Machine-learning estimates, not calculations

Q: What does ML-predicted HSE06 give for the complex formed by a Ti-for-Hf substitution and a Mo-for-Hf substitution in monoclinic hafnia (P2_1/c)?
A: The binding energy E_b (isolated defects minus complex) for Mo(Hf)^0 + Ti(Hf)^- ⇌ (Mo(Hf)–Ti(Hf))^- is 0.05 eV.